Surrogate-model predictions for possibly hypothetical materials.

- Hf3ZrNb2Al2 (Pm), (10-1) surface: ML-r2SCAN surface energy 2.0 J/m^2
- MnNi/amorphous Al2O3: ML-r2SCAN (remark: a learned potential made the glass) unrelaxed work of adhesion 1.6 J/m^2
- BeMoO3 (P2_1): ML-r2SCAN shear elastic modulus 123 GPa
- amorphous Si0.8In0.2O1.9/SiGe3 heterojunction: ML-r²SCAN with hybrid band edges (remark: a learned potential made the glass; this method failed a lab check) conduction band offset E_c(Si0.8In0.2O1.9) − E_c(SiGe3) 2.0 eV
- Sm3GaCu6S9 (P-1): ML-r²SCAN and PBEsol+U ε_s 17
- Ba4SbPO (I4mm), O vacancy, in the growth that favours it most: ML-r²SCAN+rVV10 with HSE06 band edges (remark: further charges may be stable) defect formation energy E^f for a mid-gap Fermi level -0.2 eV
- VAg3 (Fdd2), (001) surface plane: ML-r2SCAN r2SCAN E_ad(NH3) -0.5 eV
- Tl2Pt3O8 (C2/m): ML-HSE06 predicted energy band gap 1.2 eV
- TbScS3 (Pnma): ML-r2SCAN formation enthalpy -2.3 eV/atom
- amorphous Ta49Sc26Hf25 oxide: ML-r²SCAN+rVV10 (remark: a learned potential made the glass) per-atom formation energy -3.4 eV/atom
- Pt3Sn (111)/CrB-structured NbB (010) interface: ML-r²SCAN+rVV10 (remark: this method failed a lab check) interfacial work of separation 4.4 J/m^2
- Zr2Se3S3 (Pm), Zr-on-Se antisite defect (Zr_Se), under the most favorable growth conditions for the defect: ML-r²SCAN with HSE06 band edges (remark: further charges may be stable) defect formation energy E^f for a mid-gap Fermi level 3.0 eV
- SrSe (100) [Fm-3m]/GaP (110) [F-43m]: ML-r²SCAN+rVV10 with HSE06 band edges valence band offset E_v(SrSe) − E_v(GaP) -0.2 eV
- TaW3B4 (Pmm2), (112) surface plane: ML-RPBE CO adsorption energy (RPBE) -1.5 eV
- β-(AlxGa1−x)2O3 (x = 0.125)/β-Ga2O3, pseudomorphic on β-AlIn0.25Ga0.75O3(001): an ML model of a dielectric-dependent hybrid + SOC (remark: this method failed a lab check) conduction band offset E_c(β-Ga2O3) − E_c(β-Al0.25Ga1.75O3) -0.2 eV
- Ra2TbSI3Br2 (C2/m): ML-r²SCAN+rVV10 hole effective mass m_p* 1.4 m0